In place of calculations or measurements, all entries below give a machine-learned model's estimate of what the named method would yield. Some random noise has been added.

System: a single Mg atom replacing Si at the interface between ScGe and Si (110) (remark: an idealized interface); functional: surrogate r²SCAN; segregation energy (final minus initial energy as the dopant leaves the semiconductor interior for the best interface site): -3.87 eV.
This section concerns the Nb/SiGe (100) interface with Zn on the Si sublattice (remark: an idealized interface), whose dopant segregation energy (best interface site relative to the semiconductor interior, negative if the interface is preferred) in surrogate r²SCAN is -1.45 eV.
Here the segregation energy (minimum dopant energy over interface sites minus its energy within the semiconductor) for the Be_Si substitutional defect at the interface of Sb (arsenic type) on SiGe (100) (remark: an idealized interface) is given by surrogate r²SCAN as -1.5 eV.
In the case of the Au_i defect at the boundary between Ge (110) and a film of La (remark: an idealized interface), the segregation energy (minimum dopant energy over interface sites minus its energy within the semiconductor) from surrogate r²SCAN is about -3.9 eV.
In surrogate r²SCAN, the segregation energy (negative when the best interface site is more stable than a site inside the semiconductor) associated with an interface between In and Si (111) containing Cr at an interstitial site (remark: an idealized interface) is -0.42 eV.
Our surrogate r²SCAN estimate of the energy of segregation (dopant at the optimal interface site minus dopant in the semiconductor) for the Cr_i defect sitting between the ScGa$_{3}$ (relaxed from COD 1523115) film and the Si (110) surface (remark: an idealized interface) is -1.8 eV.
At the surrogate r²SCAN level, the segregation energy per dopant atom for one Zr atom in an interstitial position at the plane of contact between NiZn and Si (100) (remark: an idealized interface) is about -2.5 eV.
In the surrogate r²SCAN description of the VIr$_{3}$/SiGe (110) interface with the Zr interstitial (remark: an idealized interface), the minimum segregation energy (interface minus semiconductor interior, at the most favourable site) is -1.8 eV.
The surrogate r²SCAN prediction for the interfacial segregation energy (energy at the preferred interface site, taking the semiconductor interior as zero) of the B-on-Ge substitution at the boundary between Ge (110) and a film of Co (hcp) (remark: an idealized interface) is about -1.27 eV.
Checked the surrogate r²SCAN minimum segregation energy (interface minus semiconductor interior, at the most favourable site) for interstitial Pd placed at the Ga$_{0.9}$Al$_{0.1}$O$_{1.5}$-on-Si (100) interface (remark: an idealized interface; a learned potential made the glass) and got about -0.42 eV.
The predicted best-site segregation energy (interface minus semiconductor interior) for Be occupying one Si site placed at the HfGe (FeB type)-on-Si (111) interface (remark: an idealized interface), using surrogate r²SCAN, is about -2.1 eV.
